Machine-learning estimates, not calculations

[surrogate HSE06] diamond (C), Cl_C-Ni_i complex: neutral complex dissociation energy = 2.68 eV
[surrogate HSE06] monoclinic HfO2, C_Hf-Se_O complex: charge-conserving binding energy for C_Hf(-4) + Se_O(0) → C_Hf–Se_O(-4) = 2.23 eV
[ML-HSE06] cubic Y2O3 (Ia-3), Zr on Y's site next to interstitial vanadium (V, which isn't a vacancy): binding energy (positive if they attract) (Zr_Y(+1) + vanadium_i(+2) → Zr_Y–vanadium_i(+3)) = -0.34 eV
[ML-predicted HSE06] monoclinic ZrO2, one H atom in an interstitial position in the first coordination shell of Ba on the Zr sublattice: association energy for Ba_Zr(-2) + H_i(-1) → Ba_Zr–H_i(-3) = 0.13 eV
[ML-estimated HSE06] silicon, Pt on the Si site paired with a Fe interstitial: binding energy of the complex formed via Pt_Si(0) + Fe_i(+1) → Pt_Si–Fe_i(+1) = 0.71 eV
[ML-estimated HSE06] rock-salt MgO, 1NN complex of one As atom in place of a host Mg atom with the Ge_Mg substitutional defect: energy gain upon As_Mg(+1) + Ge_Mg(+2) → As_Mg–Ge_Mg(+3) = -0.27 eV
[ML-HSE06] β-Ga2O3, C on O's site next to Fe on Ga's site: pair binding energy for a Fermi level at the conduction band's bottom = -0.47 eV
[ML-estimated HSE06] hexagonal La2O3 (P-3m1), F interstitial next to Ag at a site normally held by La: fixed-charge binding energy (q = 0) = 1.06 eV
[ML-predicted HSE06] α-Al2O3, Cl_i interstitial paired with interstitial F: pair binding energy for a Fermi level at the valence band's top = 0.35 eV
[ML-HSE06] 2H-WSe2 (P63/mmc), C on Se's site next to interstitial F: energy released by the reaction C_Se(-1) + F_i(-1) → C_Se–F_i(-2) = -0.18 eV
[estimated HSE06] bixbyite In2O3, complex of Si substituting for In and Sr substituting for In: equilibrium binding energy at the conduction band's bottom = 0.79 eV
[ML-predicted HSE06] bulk hexagonal BN, complex of substitutional C on the N site and Ti on the B sublattice at nearest-neighbour separation: binding energy (positive if they attract) (between neutral defects) = 2.41 eV
[surrogate HSE06] 4H-SiC, V_Si-Ni_i complex: energy released by the reaction v_Si(0) + Ni_i(+1) → v_Si–Ni_i(+1) = 2.53 eV
[ML-HSE06] bulk 2H-MoS2, K-on-Mo substitution paired with the Re_Mo substitutional defect at nearest-neighbour distance: neutral-state association energy = 1.5 eV
[ML-HSE06] β-Si3N4 (P63/m), Zr occupying one Si site next to the Ge_Si substitutional defect: neutral binding energy = -0.05 eV
[ML-predicted HSE06] rutile GeO2 (P42/mnm), Fe on Ge's site next to a vacancy of Ge: charge-conserving binding energy for Fe_Ge(+2) + v_Ge(0) → Fe_Ge–v_Ge(+2) = 0.99 eV